compound, symmetry, case, theory, remark, result
YGa₂(101̄1)/ScBO₃(101̄1) stack, -, -, ML-r²SCAN+rVV10 with HSE06 band edges, this method failed a lab check, Schottky barrier Φ_n 1.7 eV
body-centered cubic Ti, -, dilute-limit In incorporation, ML-DFT-r2SCAN, -, enthalpy of solution from the pure element -0.8 eV
Fm-3m CaO(100) on Im-3 IrP3(100), -, -, ML-r²SCAN+rVV10 with HSE06 band edges, -, valence band offset ΔE_v (positive if lower in the substrate) -2.5 eV
Mo₃Os contact to diamond(111), -, -, ML-r²SCAN with HSE06 band edges, this method failed a lab check, Schottky barrier Φ_n 4.2 eV
melt-quenched amorphous Te₀.₅₁Ge₀.₃Si₀.₁₉, -, -, ML-r²SCAN+rVV10, a learned potential made the glass, formation energy per atom 0.1 eV per atom
rhombohedral Al₇FeO₁₂, R3̄, -, ML-DFT-r2SCAN, -, average linear thermal expansivity at T = 300 K 6 10⁻⁶/K
melt-quenched amorphous Te₀.₃₆Sb₀.₃₂Se₀.₃₂, -, -, ML-r²SCAN+rVV10, a learned potential made the glass, density 5.6 g/cm³
Pnma BaBr2(001) on Pnma MgB4(100), -, -, ML-r²SCAN+rVV10 with HSE06 band edges, -, valence band offset ΔE_v (positive if lower in the substrate) -3.6 eV
trigonal CdCl₆IrRb, P312, -, ML-r²SCAN+rVV10, -, estimated bandgap 2.6 eV
tetragonal GeMgN₂, I4̄2d, nitrogen vacancy (VN), ML-DD-RSH-CAM, further charges may be stable, trap level E_t − E_v (-/0) 3.9 eV
monolayer BiOBr on Cu(111), -, -, ML-r²SCAN+rVV10, -, unrelaxed interfacial cleavage energy 0.4 J/m²
(101) tetragonal B₂C₂Ca surface, I4/mcm, from the bulk band edges, ML-DFT-HSE06, -, VBM depth below vacuum 4.6 eV